{"formula": "MgTe", "sg": "Fm-3m", "case": "I on Te's site", "xc": "ML-r2SCAN+rVV10 with HSE06 band edges", "remark": "further charges may be stable", "Ec − ε(+/0) [eV]": 0.0}
{"formula": "Au3ScO6", "sg": "P-1", "case": "F on O's site", "xc": "ML-HSE06 hybrid DFT", "remark": "further charges may be stable", "Ec − ε(+/0) [eV]": 1.1}
{"formula": "Ag2CdSnSeS3", "sg": "Cm, monoclinic", "case": "H in an interstitial position (H_i)", "xc": "ML-r2SCAN+rVV10 with HSE06 band edges", "remark": "further charges may be stable", "Ec − ε(+/0) [eV]": 0.0}
{"formula": "La3NdO6", "sg": "Ia-3, cubic", "case": "Nd-on-La antisite defect (Nd_La)", "xc": "ML-r2SCAN with HSE06 band edges", "remark": "further charges may be stable; 4f levels left out", "Ec − ε(+/0) [eV]": 4.0}
{"formula": "Ca4Sb2O", "sg": "I4/mmm, tetragonal", "case": "substitutional Cl impurity at the O site (Cl_O)", "xc": "ML-DD-RSH-CAM", "remark": "further charges may be stable", "Ec − ε(+/0) [eV]": 0.0}
{"formula": "Hf3O3N2", "sg": "Cm, monoclinic", "case": "substitutional Nb impurity at the Hf site (Nb_Hf)", "xc": "ML-HSE06 hybrid DFT", "remark": "further charges may be stable", "Ec − ε(+/0) [eV]": 1.5}
{"formula": "Sr3AlF9", "sg": "Pnma", "case": "interstitial F", "xc": "ML-HSE06 hybrid DFT", "remark": "further charges may be stable", "Ec − ε(+/0) [eV]": 8.2}
{"formula": "Te2O3F2", "sg": "P-1, triclinic", "case": "substitutional N impurity at the O site (N_O)", "xc": "ML-HSE06 hybrid DFT", "remark": "further charges may be stable", "Ec − ε(+/0) [eV]": 3.5}
{"formula": "hafnium triselenide", "sg": "P21/m, monoclinic", "case": "H in an interstitial position (H_i)", "xc": "ML-r2SCAN+rVV10 with HSE06 band edges", "remark": "further charges may be stable", "Ec − ε(+/0) [eV]": 0.4}
{"formula": "yttrium(III) oxide", "sg": "C2/m, monoclinic", "case": "substitutional N impurity at the O site (N_O)", "xc": "ML-DD-RSH-CAM", "remark": "further charges may be stable", "Ec − ε(+/0) [eV]": 4.5}
{"formula": "beryllium selenide", "sg": "P63mc, hexagonal", "case": "Be-on-Se antisite defect (Be_Se)", "xc": "ML-r2SCAN with HSE06 band edges", "remark": "further charges may be stable", "Ec − ε(+/0) [eV]": 1.8}
{"formula": "Mg2P2Se6", "sg": "R-3, rhombohedral", "case": "substitutional As impurity at the Se site (As_Se)", "xc": "ML-DD-RSH-CAM", "remark": "further charges may be stable", "Ec − ε(+/0) [eV]": 2.8}
{"formula": "ordered Sn0.5Ge0.5O2", "sg": "Cmmm, orthorhombic", "case": "substitutional F impurity at the O site (F_O)", "xc": "ML-r2SCAN with HSE06 band edges", "remark": "further charges may be stable", "Ec − ε(+/0) [eV]": 0.0}
{"formula": "hafnium disulphide", "sg": "Pbcn, orthorhombic", "case": "H in an interstitial position (H_i)", "xc": "ML-HSE06 hybrid DFT", "remark": "further charges may be stable", "Ec − ε(+/0) [eV]": 0.0}
{"formula": "cotunnite-type calcium difluoride", "case": "F self-interstitial (F_i)", "xc": "ML-HSE06 hybrid DFT", "remark": "further charges may be stable", "Ec − ε(+/0) [eV]": 8.5}
{"formula": "BaSi4O9", "sg": "P321", "case": "Cl on O's site", "xc": "ML-HSE06 hybrid DFT", "remark": "further charges may be stable", "Ec − ε(+/0) [eV]": 1.2}
{"formula": "ordered Mg0.25Hg0.25Cd0.5S", "sg": "I-42m, tetragonal", "case": "substitutional Li impurity at the Mg site (Li_Mg)", "xc": "ML-r2SCAN+rVV10 with HSE06 band edges", "remark": "further charges may be stable", "Ec − ε(+/0) [eV]": 1.8}
{"formula": "Li8TiP4", "sg": "P42mc", "case": "P on Li's site", "xc": "ML-HSE06 hybrid DFT", "remark": "further charges may be stable", "Ec − ε(+/0) [eV]": 0.9}
{"formula": "SrZr(PO4)2", "sg": "P-1, triclinic", "case": "substitutional Ga impurity at the Zr site (Ga_Zr)", "xc": "ML-DD-RSH-CAM", "remark": "further charges may be stable", "Ec − ε(+/0) [eV]": 5.8}
{"formula": "Ga3AlP4", "sg": "P-43m", "case": "O on P's site", "xc": "ML-r2SCAN with HSE06 band edges", "remark": "further charges may be stable", "Ec − ε(+/0) [eV]": 1.0}
{"formula": "Bi2Se2S", "sg": "Pnma, orthorhombic", "case": "substitutional Br impurity at the Se site (Br_Se)", "xc": "ML-HSE06 hybrid DFT", "remark": "further charges may be stable", "Ec − ε(+/0) [eV]": 0.0}
{"formula": "barium monotelluride", "sg": "Fm-3m, cubic", "case": "substitutional Y impurity at the Ba site (Y_Ba)", "xc": "ML-r2SCAN+rVV10 with HSE06 band edges", "remark": "further charges may be stable", "Ec − ε(+/0) [eV]": 0.0}
{"formula": "cubic zirconium(IV) molybdate", "sg": "P213, cubic", "case": "substitutional Hf impurity at the Zr site (Hf_Zr)", "xc": "ML-r2SCAN with HSE06 band edges", "remark": "further charges may be stable", "Ec − ε(+/0) [eV]": 3.6}
{"formula": "RbAgHfSeS2", "sg": "P21/m, monoclinic", "case": "substitutional As impurity at the Se site (As_Se)", "xc": "ML-HSE06 hybrid DFT", "remark": "further charges may be stable", "Ec − ε(+/0) [eV]": 1.4}
{"formula": "InSi2Sb", "sg": "I-42d", "case": "Sb vacancy", "xc": "ML-HSE06 hybrid DFT", "remark": "further charges may be stable", "Ec − ε(+/0) [eV]": 0.6}
{"formula": "BaMgAsF", "sg": "P4/nmm, tetragonal", "case": "substitutional Ni impurity at the Mg site (Ni_Mg)", "xc": "ML-r2SCAN with HSE06 band edges", "remark": "further charges may be stable", "Ec − ε(+/0) [eV]": 1.9}
{"formula": "LuTaTiO6", "sg": "C2/c, monoclinic", "case": "substitutional Mn impurity at the Ta site (Mn_Ta)", "xc": "ML-HSE06 hybrid DFT", "remark": "further charges may be stable", "Ec − ε(+/0) [eV]": 4.4}
{"formula": "BaSc2In2O7", "sg": "P42/mnm, tetragonal", "case": "Sc-on-Ba antisite defect (Sc_Ba)", "xc": "ML-HSE06 hybrid DFT", "remark": "further charges may be stable", "Ec − ε(+/0) [eV]": 0.4}
{"formula": "monazite-type lanthanum orthovanadate", "case": "H in an interstitial position (H_i)", "xc": "ML-DD-RSH-CAM", "remark": "further charges may be stable", "Ec − ε(+/0) [eV]": 2.1}
{"formula": "scandium orthoniobate", "sg": "P2/c, monoclinic", "case": "Nb self-interstitial (Nb_i)", "xc": "ML-r2SCAN with HSE06 band edges", "remark": "further charges may be stable", "Ec − ε(+/0) [eV]": 1.1}
{"formula": "RbPt2S3", "sg": "R-3m", "case": "interstitial H", "xc": "ML-HSE06 hybrid DFT", "remark": "further charges may be stable", "Ec − ε(+/0) [eV]": 1.1}
{"formula": "ordered AlAs0.75P0.25", "sg": "Pmm2, orthorhombic", "case": "P-on-Al antisite defect (P_Al)", "xc": "ML-HSE06 hybrid DFT", "remark": "further charges may be stable", "Ec − ε(+/0) [eV]": 0.7}